# Learned estimates of DFT results for known or invented materials (not calculations)

NbCoF6 (space group Fm-3m), V_F⁰, F-rich chemical potentials
functional: ML-r²SCAN+U
formation energy: 5.7 eV

BiFe6Zn12 (space group Im-3), V_Bi⁰, Bi-rich chemical potentials
functional: ML-DFT (r2SCAN)
formation energy: 1.4 eV

Rb2TiP2 (space group P31c), neutral Rb vacancy, Rb-rich
functional: ML-r²SCAN+rVV10
formation energy: 1.8 eV

GaRh6LaGe3 (space group P-6m2), V_Ga⁰, Ga-rich chemical potentials
functional: ML-DFT (r2SCAN)
formation energy: 3.1 eV

Ta3LaO9 (space group Pnma), V_La⁰, La-rich chemical potentials
functional: ML-DFT (r2SCAN)
formation energy: 14.0 eV

AlBeON (space group P6_3mc), V_O⁰, O-rich chemical potentials
functional: ML-DFT (r2SCAN)
formation energy: 7.4 eV

rubidium hexafluorotantalate (space group R-3), V_F⁰, F-rich chemical potentials
functional: ML-DFT (r2SCAN)
formation energy: 6.2 eV

Ta2Zr7N9 (space group Fm-3m), V_N⁰, N-rich chemical potentials
functional: ML-DFT (r2SCAN)
formation energy: 0.6 eV

CoLa4Sb2S10 (space group Pbcm), V_La⁰, La-rich chemical potentials
functional: ML-DFT (r2SCAN)
formation energy: 7.0 eV

ferripyrophyllite (FeSi2O6H) (space group P-1), V_O⁰, O-rich chemical potentials
functional: ML-DFT (r2SCAN)
formation energy: 3.8 eV

Ir12Ba7B12 (space group R-3m), V_Ba⁰, Ba-rich chemical potentials
functional: ML-DFT (r2SCAN)
formation energy: 1.8 eV

magnesium sulfide (space group Fm-3m), V_S⁰, S-rich chemical potentials
functional: ML-DFT (r2SCAN)
formation energy: 4.8 eV